Machine-learning estimates, not calculations

- monoclinic HfO2 in P21/c, defect pair of a silicon dopant on a hafnium site and a carbon dopant on a hafnium site: surrogate hybrid DFT (HSE06) (remark: shallow levels aren't counted) (2-/3-) CTL above the VBM 4.89 eV
- 3C-CSi in F-43m, defect pair of a germanium dopant on a silicon site and a germanium dopant on a silicon site: ML-predicted hybrid DFT (HSE06) pairing energy for neutral defects (> 0 is attractive) -0.06 eV
- h-BN, defect pair of a rhenium dopant on a boron site and a carbon dopant on a nitrogen site: ML-hybrid DFT (HSE06) (remark: shallow levels aren't counted) (2+/+) CTL above the VBM 0.14 eV
- alpha-Al2O3, defect pair of an oxygen interstitial and a carbon dopant on an oxygen site: ML-hybrid DFT (HSE06) pairing energy for (C_O–O_i)²⁻ from C_O⁻ + O_i⁻ (> 0 is attractive) 1.51 eV